Estimated by a model fitted to DFT

ML-HSE06 run on zinc-blende GaAs (space group F-43m), As on Ga's site next to Be on Ga's site finished: binding energy for all-neutral constituents = 1.16 eV
estimated HSE06 run on α-quartz SiO2, complex of a Mg_Si substitution and Te at an O site finished: association energy for Mg_Si(-1) + Te_O(0) → Mg_Si–Te_O(-1) = 2.87 eV